Estimated by a model fitted to DFT

When one Ga atom in an interstitial position next to an extra Ga atom between lattice sites in β-Ga2O3 is calculated with estimated HSE06, the binding energy (positive if they attract) (Fermi level at the conduction band's bottom) is 0.69 eV. When diffusion of interstitial vanadium in diamond-cubic silicon (Fd$\bar{3}$m) (q=-1) is calculated with estimated HSE, the migration barrier is 1.38 eV.